Estimates from a network trained on simulations for real and hypothetical materials (not calculations):

We ran ML-r²SCAN with HSE06 band edges on a film of YPt2 on 3C-SiC (100) (remark: this method failed a lab check) and found that its electron barrier height is 0.66 eV. We ran ML-r²SCAN with HSE06 band edges on Cr3Si on Ge(110) (remark: this method failed a lab check) and found that its electron barrier height is 0.50 eV. We ran ML-r²SCAN with HSE06 band edges on a film of Lu on Si (100) (remark: this method failed a lab check) and found that its electron barrier height is 0.05 eV. We ran ML-r²SCAN with HSE06 band edges on NbB2 on Si(110) (remark: this method failed a lab check) and found that its electron barrier height is 0.45 eV.